Output of a DFT surrogate for known or invented materials:

When monoclinic InRhSe3 [P21/m] is calculated with ML-r2SCAN+rVV10, the electron effective mass is 0.63 m0.

When Cs7KLi4Cu4F24 [Cm] is calculated with ML-r2SCAN, the electron effective mass is 22.5 m0.

When P2H16PdSe11O10 [P1] is calculated with ML-r2SCAN+rVV10, the electron effective mass is 2.65 m0.

When NbFeGePbO6 [P1] is calculated with ML-r2SCAN+U, the electron effective mass is 2.43 m0.